Estimates for ideal, clean interfaces

{"formula": "Fd-3m ScNi2(110) on P4/mmm TiAl(110)", "xc": "ML-estimated r2SCAN+rVV10", "work of interfacial separation [J/m^2]": 3.9}
{"formula": "orthorhombic Zr₂Se (100)/cubic ZrB₁₂ (110) stack", "xc": "ML-estimated r2SCAN+rVV10", "work of interfacial separation [J/m^2]": 2.76}
{"formula": "cubic ZrN (100)/tetragonal BaS₃ (001) stack", "xc": "ML-estimated r2SCAN+rVV10", "remark": "this method failed a lab check: work of separation", "work of interfacial separation [J/m^2]": 1.39}
{"formula": "cubic LaPt₂ (111)/cubic HoTl (111) stack", "xc": "ML-estimated r2SCAN+rVV10", "work of interfacial separation [J/m^2]": 3.02}
{"formula": "tetragonal CuAl₂ (101)/WC-type MoP (0001) stack", "xc": "ML-estimated r2SCAN+rVV10", "work of interfacial separation [J/m^2]": 4.13}
{"formula": "P4/mmm MnIr(110) on Pm-3m MgAu(110)", "xc": "ML-estimated r2SCAN+rVV10", "work of interfacial separation [J/m^2]": 3.03}
{"formula": "tetragonal MnIr (112)/α-Mg₃Sb₂ (0001) stack", "xc": "ML-estimated r2SCAN+rVV10", "remark": "this method failed a lab check: work of separation", "work of interfacial separation [J/m^2]": 2.51}
{"formula": "Pmmn Cu3Al(001) on I4/m Ga2Te5(100)", "xc": "ML-estimated r2SCAN+rVV10", "remark": "this method failed a lab check: work of separation", "work of interfacial separation [J/m^2]": 0.95}
{"formula": "rhombohedral CaSnF₆ (01-12)/hexagonal InN (0001)A stack", "xc": "ML-estimated r2SCAN+rVV10", "work of interfacial separation [J/m^2]": 1.09}
{"formula": "tetragonal Cr₅B₃ (101)/orthorhombic Nb₂C (100) stack", "xc": "ML-estimated r2SCAN+rVV10", "work of interfacial separation [J/m^2]": 5.29}
{"formula": "hexagonal TaSi₂ (10-10)/orthorhombic YF₃ (111) stack", "xc": "ML-estimated r2SCAN+rVV10", "remark": "this method failed a lab check: work of separation", "work of interfacial separation [J/m^2]": 1.3}
{"formula": "AlB2-type ThNi₂ (10-11)/cubic YZn (110) stack", "xc": "ML-estimated r2SCAN+rVV10", "work of interfacial separation [J/m^2]": 2.63}
{"formula": "cubic InP (110)/orthorhombic SnS (100) stack", "xc": "ML-estimated r2SCAN+rVV10", "work of interfacial separation [J/m^2]": 0.31}
{"formula": "cubic LaPb₃ (110)/B2 PrMg (111) stack", "xc": "ML-estimated r2SCAN+rVV10", "work of interfacial separation [J/m^2]": 1.88}
{"formula": "Pd (111) in contact with M′-fergusonite-type YTaO₄ (−111)", "xc": "ML-estimated r2SCAN+rVV10", "remark": "this method failed a lab check: a work of adhesion's change between two substrates", "work of separation (WoS) [J/m^2]": 1.12}
{"formula": "P63/mcm Sc5Si3(0001) on P-3m1 La2O3(0001)", "xc": "ML-estimated r2SCAN+rVV10", "remark": "this method failed a lab check: work of separation", "work of interfacial separation [J/m^2]": 1.51}